Estimates from a network trained on simulations for real and hypothetical materials:

- tetragonal lead titanate (210)/rock-salt lithium iodide (100) junction: ML-r²SCAN+rVV10 (remark: this method failed a lab check) ideal work of separation 0.85 J m⁻²
- β-KBiS2 (10-14)/tetragonal pentatungsten trisilicide (110) junction: ML-r²SCAN+rVV10 (remark: this method failed a lab check) ideal work of separation 1.89 J m⁻²
- tetragonal niobium arsenide (001)/kesterite CZTS (001) junction: ML-r²SCAN+rVV10 (remark: this method failed a lab check) ideal work of separation 3.21 J m⁻²
- tetragonal molybdenum disilicide (101)/monoclinic lanthanum disilicate (001) junction: ML-r²SCAN+rVV10 (remark: this method failed a lab check) ideal work of separation 1.07 J m⁻²